* H24C31I3N5O5 (I41/amd): ML-r2SCAN+rVV10 formation enthalpy -0.06 eV atom⁻¹
* La3Hf4C3 (P21/m): ML-DFT-r2SCAN formation enthalpy -0.44 eV atom⁻¹
* I3TaO4 (Pmn21): ML-DFT-HSE06 formation enthalpy -1.24 eV atom⁻¹
* CrMo2O5 (Pbcn): ML-r2SCAN+U formation enthalpy -2.05 eV atom⁻¹
* Sr₂Er₂S₅ (P3̄m1): ML-r2SCAN+rVV10 formation enthalpy -2.43 eV atom⁻¹
* Ca15Mg18Zn4Ga4Cu3 (I4/mmm): ML-DFT-r2SCAN formation enthalpy -0.18 eV atom⁻¹
* Ba₈Cu₄P₃SbO₂₀F₄ (P1): ML-r2SCAN+rVV10 formation enthalpy -2.71 eV atom⁻¹
* LaSc₂In₃ (P4/mmm): ML-DFT-r2SCAN formation enthalpy -0.55 eV atom⁻¹
* In₃Ga₃O₈ (Fd3̄m): ML-DFT-HSE06 formation enthalpy -1.58 eV atom⁻¹
* Ba₁₀As₂Se₇ (P2₁/c): ML-DFT-r2SCAN formation enthalpy -2.10 eV atom⁻¹
* AlScZn₆ (P4/mmm): ML-DFT-r2SCAN formation enthalpy -0.20 eV atom⁻¹
* V₂O₅ (C2): ML-DFT-r2SCAN formation enthalpy -2.42 eV atom⁻¹